Q: What does ML-DFT-HSE06 give for GdNi7O12 in Im-3?
A: The estimated band gap is 0.00 eV.

Task: estimate the ML-DFT-HSE06 result for monoclinic CsRa2SrPaO14 in Pm.
Answer: estimated band gap 3.75 eV

Q: What does ML-DFT-HSE06 give for Sr4CrSn3O12 in Im-3m?
A: The estimated band gap is 2.56 eV.

Task: estimate the ML-DFT-HSE06 result for monoclinic BaSr4Ga2H4O12 in P2_1.
Answer: estimated band gap 5.27 eV

Task: estimate the ML-DFT-HSE06 result for CsPbInBr6 in P-1.
Answer: estimated band gap 3.76 eV

Task: estimate the ML-DFT-HSE06 result for monoclinic Sr2CaAtHSBr4 in Cm.
Answer: estimated band gap 4.46 eV

Task: estimate the ML-DFT-HSE06 result for tetragonal Rb3CsZn2Mo4O16 in I-42d.
Answer: estimated band gap 5.67 eV

Q: What does ML-DFT-HSE06 give for tetragonal Cs2KLi3Ru3F18 in I-4m2?
A: The estimated band gap is 2.40 eV.

Q: What does ML-DFT-HSE06 give for orthorhombic SrZnAu2Se5 in Pnma?
A: The estimated band gap is 1.21 eV.

Q: What does ML-DFT-HSE06 give for monoclinic TeSe3O9 in Cc?
A: The estimated band gap is 3.79 eV.

Task: estimate the ML-DFT-HSE06 result for tetragonal Li2BeGeS4 in I-4.
Answer: estimated band gap 3.77 eV

Task: estimate the ML-DFT-HSE06 result for hexagonal ordered Na0.75Li0.25S in P-6m2.
Answer: estimated band gap 1.94 eV

Task: estimate the ML-DFT-HSE06 result for orthorhombic AgSn3Se6 in Pmn2_1.
Answer: estimated band gap 0.00 eV

Task: estimate the ML-DFT-HSE06 result for orthorhombic K2TiPoS2 in Cmcm.
Answer: estimated band gap 1.24 eV

Task: estimate the ML-DFT-HSE06 result for monoclinic In3AsTe2 in C2/m.
Answer: estimated band gap 0.09 eV

Task: estimate the ML-GW (G0W0@r²SCAN) result for Ba2ZnP2 in Ibam.
Answer: estimated band gap 1.49 eV

Task: estimate the ML-DFT-HSE06 result for tetragonal Gd2InAg6Te4H3Se8 in P4/mmm.
Answer: estimated band gap 0.07 eV

Q: What does ML-DFT-HSE06 give for Rb3AlSb2 in Ibam?
A: The estimated band gap is 1.26 eV.

Task: estimate the ML-DFT-HSE06 result for In6Ga7BiP14 in R3.
Answer: estimated band gap 0.79 eV

Q: What does ML-DFT-HSE06 give for orthorhombic YAuSbTe3 in Pnma?
A: The estimated band gap is 0.11 eV.

Task: estimate the ML-GW (G0W0@r²SCAN) result for tetragonal CdIn2Cl4 in P-4m2.
Answer: estimated band gap 3.92 eV

Q: What does ML-DFT-HSE06 give for rhombohedral Na6LaYCl12 in R-3?
A: The estimated band gap is 6.43 eV.

Task: estimate the ML-GW (G0W0@r²SCAN) result for orthorhombic NaAg2SbS4 in Pmn2_1.
Answer: estimated band gap 1.81 eV

Q: What does ML-DFT-HSE06 give for monoclinic Cs2VFeF6 in C2/m?
A: The estimated band gap is 3.28 eV.

Task: estimate the ML-DFT-HSE06 result for cubic BiSc3O6 in Ia-3.
Answer: estimated band gap 3.23 eV

Task: estimate the ML-DFT-HSE06 result for hexagonal CrNiAg6F13 in P6_3mc.
Answer: estimated band gap 0.00 eV

Task: estimate the ML-DFT-HSE06 result for monoclinic C11H11Ru3O3 in P2_1.
Answer: estimated band gap 2.19 eV

Task: estimate the ML-GW (G0W0@r²SCAN) result for Lu3O4 in P21/c.
Answer: estimated band gap 1.79 eV

Q: What does ML-DFT-HSE06 give for tetragonal Ag2ZnTiTe4 in I-42m?
A: The estimated band gap is 1.10 eV.

Task: estimate the ML-DFT-HSE06 result for triclinic P9H14N4O in P-1.
Answer: estimated band gap 3.27 eV

Task: estimate the ML-DFT-HSE06 result for hexagonal Ti7Sn4GeO24 in P6_3/mmc.
Answer: estimated band gap 3.41 eV

Q: What does ML-DFT-HSE06 give for tetragonal ScF6Sb in P4/mmm?
A: The estimated band gap is 5.31 eV.